Rough figures, taken from calculations and perturbed at random.

Turning to Cu Σ5(310) GB (form II) + C_i (site 2), the approximate r2SCAN (Ansatz, on a learned potential's structure, cutoff ev: 600, mesh ang: 56) ΔE_seg per defect amounts to -0.04 eV.
We report the approximate hybrid DFT (HSE06) (2+/1+) double donor level above the valence band for a defect pair of an aluminum vacancy and hydrogen in an interstitial position in rhombohedral perovskite LaAlO3 (remark: the host may rearrange around v_Al–H_i(+2); the host may rearrange around v_Al–H_i(+1)) as about 0.85 eV.
The predicted E_bind for Zn_In^{1-} + F_i^{0} ⇌ (Zn_In-F_i)^{1-} (energy released on pairing) for Zn on In's site next to interstitial F in bixbyite In2O3 (Ia-3) (remark: Zn_In–F_i can rearrange into a lower defect; F_i can rearrange into a lower defect), using approximate PBE0, is 0.61 eV.
Here the conduction band discontinuity ΔEc (positive if higher in Cu2MgSiS4) for the Cu2MgSiS4 (010)/monoclinic BiVO4 (110) heterointerface is given by approximate r2SCAN+rVV10 with HSE06 band edges as 1.50 eV.
